Calculated results with some random noise added

When a pair made of a Ta substitutional on Hf and the N interstitial in monoclinic HfO<sub>2</sub> [P2<sub>1</sub>/c, #14] is calculated with approximate HSE06 (remark: Ta_Hf–N_i(-2) can rearrange into a lower defect; Ta_Hf–N_i can rearrange into a lower defect; N_i(-3) can rearrange into a lower defect; the host may rearrange around N_i(-3); N_i can rearrange into a lower defect), the association energy (Ta<sub>Hf</sub><sup>•</sup> + N<sub>i</sub>′′′ -> (Ta<sub>Hf</sub>-N<sub>i</sub>)′′, energy cost of separating the pair) is 1.22 eV.